Within ML-DFT-r2SCAN, amorphous B71Mg24Zr5 oxide (remark: a learned potential made the glass) is found to have a static dielectric constant of 5.81. glassy Hf18Si13.4K3.9O64.7 was studied in ML-DFT-r2SCAN (remark: a learned potential made the glass), where its static dielectric constant equals 10.2. amorphous Si13As3Te40S44 was studied in ML-DFT-r2SCAN (remark: a learned potential made the glass), where its static dielectric constant equals 15.3. glassy Al17.4Zr10.6La9.8O62.1 was studied in ML-DFT-r2SCAN (remark: a learned potential made the glass), where its static dielectric constant equals 17.3. amorphous Pb29Mo17As54 was studied in ML-DFT-r2SCAN (remark: a learned potential made the glass), where its static dielectric constant equals 23.5. Within ML-DFT-r2SCAN, glassy Hf23.6Zr6.2Nb3O67.2 (remark: a learned potential made the glass) is found to have a static dielectric constant of 20.7. Within ML-DFT-r2SCAN, glassy Si23.7Sn9.7O66.7 (remark: a learned potential made the glass) is found to have a static dielectric constant of 5.81. Within ML-DFT-r2SCAN, glassy Hf20.3Zn19.5O60.2 (remark: a learned potential made the glass) is found to have a static dielectric constant of 17.2. glassy Si26.2Sr8.5Zn2.2O63.1 was studied in ML-DFT-r2SCAN (remark: a learned potential made the glass), where its static dielectric constant equals 6.60. Within ML-DFT-r2SCAN, amorphous As7Se64S29 (remark: a learned potential made the glass) is found to have a static dielectric constant of 7.09. glassy GaGeTeSe (atomic ratio Ga:Ge:Te:Se = 19:41:13:27) was studied in ML-DFT-r2SCAN (remark: a learned potential made the glass), where its static dielectric constant equals 19.8. Within ML-DFT-r2SCAN, amorphous Hf62Si25La13 oxide (remark: a learned potential made the glass) is found to have a static dielectric constant of 15.1. glassy Zr20.7Ge12.7O66.7 was studied in ML-DFT-r2SCAN (remark: a learned potential made the glass), where its static dielectric constant equals 16.2. Within ML-DFT-r2SCAN, glassy Bi16.1Zr13.1In8.2O62.6 (remark: a learned potential made the glass) is found to have a static dielectric constant of 23.2. amorphous Si88Zr12 oxynitride with 77% N was studied in ML-DFT-r2SCAN (remark: a learned potential made the glass), where its static dielectric constant equals 9.5. Within ML-DFT-r2SCAN, amorphous Al62Y38 oxide (remark: a learned potential made the glass) is found to have a static dielectric constant of 12.3. glassy Ta21.1Nb7.4O71.4 was studied in ML-DFT-r2SCAN (remark: a learned potential made the glass), where its static dielectric constant equals 20.5. glassy Nb9.9Hf9.6Zr5.4W5.1O70 was studied in ML-DFT-r2SCAN (remark: a learned potential made the glass), where its static dielectric constant equals 17.5. Within ML-DFT-r2SCAN, amorphous Sn28Al25Zn24Fe23 oxide (remark: a learned potential made the glass) is found to have a static dielectric constant of 12.9. glassy AgAsSe (atomic ratio Ag:As:Se = 11:34:55) was studied in ML-DFT-r2SCAN (remark: a learned potential made the glass), where its static dielectric constant equals 16.2. glassy GeTeS (atomic ratio Ge:Te:S = 20:19:61) was studied in ML-DFT-r2SCAN (remark: a learned potential made the glass), where its static dielectric constant equals 8.8. glassy Ti25.7Ba11.5O62.8 was studied in ML-DFT-r2SCAN (remark: a learned potential made the glass), where its static dielectric constant equals 20.4. Within ML-DFT-r2SCAN, glassy In28.8Al6.4Ga4.8O60 (remark: a learned potential made the glass) is found to have a static dielectric constant of 14.5. glassy GaGeSe (atomic ratio Ga:Ge:Se = 12:27:61) was studied in ML-DFT-r2SCAN (remark: a learned potential made the glass), where its static dielectric constant equals 11.9.